According to ML-HSE06 hybrid DFT, MgSc2WCl4O5 (space group P21) has an optical permittivity ε<sub>opt</sub> of 3.5. At the ML-r²SCAN and HSE06 level, Cs2Al4SiP6 (space group I41/amd) shows an optical permittivity ε<sub>opt</sub> of 6.4. According to ML-HSE06 hybrid DFT, sodium nitrate (space group No. 212) has an optical permittivity ε<sub>opt</sub> of 2.1. According to ML-HSE06 hybrid DFT, Ba2SrIn4H8O27 (space group Pm) has an optical permittivity ε<sub>opt</sub> of 2.7. According to ML-HSE06 hybrid DFT, Ca<sub>2</sub>LaGaO<sub>5</sub> (space group No. 74) has an optical permittivity ε<sub>opt</sub> of 3.6. At the ML-r2SCAN meta-GGA level, Hg<sub>2</sub>Ga<sub>4</sub>GeSnP<sub>8</sub> (space group No. 6) shows a r2SCAN-calculated ε<sub>inf</sub> of 11. At the ML-HSE06 hybrid DFT level, bismuth selenoiodide (space group No. 156) shows an optical permittivity ε<sub>opt</sub> of 9. According to ML-HSE06 hybrid DFT, Ca<sub>2</sub>Pd<sub>3</sub>S<sub>8</sub> (space group No. 166) has an optical permittivity ε<sub>opt</sub> of 9. According to ML-HSE06 hybrid DFT, Co<sub>3</sub>Mn<sub>4</sub>O<sub>14</sub> (space group No. 1) has an optical permittivity ε<sub>opt</sub> of 7.0. At the ML-r²SCAN+U and HSE06 level, U<sub>2</sub>Ga<sub>2</sub>Si<sub>4</sub>Ni<sub>2</sub>O<sub>17</sub> (space group No. 1) shows an optical permittivity ε<sub>opt</sub> of 3.4. At the ML-HSE06 hybrid DFT level, MnP<sub>2</sub>Se<sub>7</sub> (space group No. 2) shows an optical permittivity ε<sub>opt</sub> of 9. At the ML-r²SCAN and r²SCAN+rVV10 level, ZnMgS<sub>2</sub> (space group No. 160) shows an optical permittivity ε<sub>opt</sub> of 4.5. According to ML-r2SCAN meta-GGA, table salt (space group No. 186) has an optical permittivity ε<sub>opt</sub> of 2.2. According to ML-r2SCAN meta-GGA, LiBaBr<sub>3</sub> (space group No. 62) has a r2SCAN-calculated ε<sub>inf</sub> of 3.4. At the ML-HSE06 hybrid DFT level, KCa2Nb3O10 (space group P21/m) shows an optical permittivity ε<sub>opt</sub> of 3.9. At the ML-r2SCAN meta-GGA level, SrNaSeF (space group No. 129) shows a r2SCAN-calculated ε<sub>inf</sub> of 3.6.